A fitted model's guesses for real and hypothetical materials:

When a-P0.61Si0.39O2.305 is calculated with ML-r2SCAN+rVV10 (remark: a learned potential made the glass), the Young's modulus (Y) is 56 GPa. When a-LaAlHfZnOxNy (La:Al:Hf:Zn = 77:10:8:5, O:N = 68:32) is calculated with ML-r2SCAN+rVV10 (remark: a learned potential made the glass), the Young's modulus (Y) is 79 GPa. When amorphous Ta71La29 oxide is calculated with ML-r2SCAN+rVV10 (remark: a learned potential made the glass), the Young's modulus (Y) is 85 GPa. When a-HfAlOxNy (Hf:Al = 58:42, O:N = 51:49) is calculated with ML-r2SCAN+rVV10 (remark: a learned potential made the glass), the Young's modulus (Y) is 170 GPa. When a-Mg0.79Zr0.21O1.21 is calculated with ML-r2SCAN+rVV10 (remark: a learned potential made the glass), the Young's modulus (Y) is 129 GPa. We ran ML-r2SCAN+rVV10 on a-Mg0.48Y0.42W0.1O1.41 (remark: a learned potential made the glass) and found that its Young's modulus (Y) is 111 GPa. We ran ML-r2SCAN+rVV10 on a-B0.41W0.37Bi0.22O2.055 (remark: a learned potential made the glass) and found that its Young's modulus (Y) is 36.8 GPa. We ran ML-r2SCAN+rVV10 on a-Si0.51Zr0.49O2 (remark: a learned potential made the glass) and found that its Young's modulus (Y) is 87 GPa. When a-Ge0.26Sb0.19Se0.55 is calculated with ML-r2SCAN+rVV10 (remark: a learned potential made the glass), the Young's modulus (Y) is 22.2 GPa. We ran ML-r2SCAN+rVV10 on amorphous Sn57Zn37In6 oxide (remark: a learned potential made the glass) and found that its Young's modulus (Y) is 118 GPa. We ran ML-r2SCAN+rVV10 on amorphous Sb48Te25S27 (remark: a learned potential made the glass) and found that its Young's modulus (Y) is 21.7 GPa. We ran ML-r2SCAN+rVV10 on a-Nb0.75Al0.25O2.25 (remark: a learned potential made the glass) and found that its Young's modulus (Y) is 75 GPa. When a-La0.76Zr0.24O1.62 is calculated with ML-r2SCAN+rVV10 (remark: a learned potential made the glass), the Young's modulus (Y) is 88 GPa. We ran ML-r2SCAN+rVV10 on amorphous Te83Hf17 oxide (remark: a learned potential made the glass) and found that its Young's modulus (Y) is 52.0 GPa. We ran ML-r2SCAN+rVV10 on Y–W metallic glass (70 at.% Y and 30 at.% W, ρ = 2.188 g/cm³) (remark: a learned potential made the glass) and found that its Young's modulus (Y) is 54 GPa. When Y metallic glass (ρ = 3.324 g/cm³) is calculated with ML-r2SCAN+rVV10 (remark: a learned potential made the glass), the Young's modulus (Y) is 95 GPa. We ran ML-r2SCAN+rVV10 on a-SiBAlOxNy (Si:B:Al = 79:12:9, O:N = 29:71) (remark: a learned potential made the glass) and found that its Young's modulus (Y) is 199 GPa. We ran ML-r2SCAN+rVV10 on a-Ge0.5Si0.05B0.28N0.17 (ρ = 3.021 g/cm³) (remark: a learned potential made the glass) and found that its Young's modulus (Y) is 203 GPa. We ran ML-r2SCAN+rVV10 on a-Hf0.73Ta0.12Ge0.1Si0.05O2.06 (remark: a learned potential made the glass) and found that its Young's modulus (Y) is 129 GPa. We ran ML-DFT-r2SCAN on Fe0.83Nb0.05B0.12 metallic glass (remark: a learned potential made the glass; the modulus is about 15% above a fully relaxed glass's) and found that its Young's modulus (Y) is 155 GPa. We ran ML-r2SCAN+rVV10 on a-Zr0.59Y0.41O1.795 (remark: a learned potential made the glass) and found that its Young's modulus (Y) is 130 GPa. When a-B0.39Si0.27Al0.18Hf0.16O1.715 is calculated with ML-r2SCAN+rVV10 (remark: a learned potential made the glass), the Young's modulus (Y) is 64 GPa. When a-Si0.52Ge0.28B0.2O1.9 is calculated with ML-r2SCAN+rVV10 (remark: a learned potential made the glass), the Young's modulus (Y) is 49.6 GPa. We ran ML-r2SCAN+rVV10 on amorphous Zr80Li20 oxide (remark: a learned potential made the glass) and found that its Young's modulus (Y) is 130 GPa. We ran ML-DFT-r2SCAN on amorphous W65Ni23Zr12 (remark: a learned potential made the glass; the modulus is about 15% above a fully relaxed glass's) and found that its Young's modulus (Y) is 173 GPa. When a-Si–C–H (20 at.% Si, 63 at.% C and 17 at.% H, ρ = 1.929 g/cm³) is calculated with ML-r2SCAN+rVV10 (remark: a learned potential made the glass), the Young's modulus (Y) is 121 GPa. When amorphous Si77In14Na9 oxide is calculated with ML-r2SCAN+rVV10 (remark: a learned potential made the glass), the Young's modulus (Y) is 63 GPa. When a-Zr0.61Hf0.29Ba0.1O1.9 is calculated with ML-r2SCAN+rVV10 (remark: a learned potential made the glass), the Young's modulus (Y) is 123 GPa. When amorphous Zn42Sn34W24 oxide is calculated with ML-r2SCAN+rVV10 (remark: a learned potential made the glass), the Young's modulus (Y) is 86 GPa. We ran ML-r2SCAN+rVV10 on amorphous Ga74Si16Co10 oxide (remark: a learned potential made the glass) and found that its Young's modulus (Y) is 100 GPa. We ran ML-r2SCAN+rVV10 on a-La0.63Ca0.37O1.315 (remark: a learned potential made the glass) and found that its Young's modulus (Y) is 70 GPa. When amorphous In40Se38Te22 is calculated with ML-r2SCAN+rVV10 (remark: a learned potential made the glass), the Young's modulus (Y) is 31.6 GPa.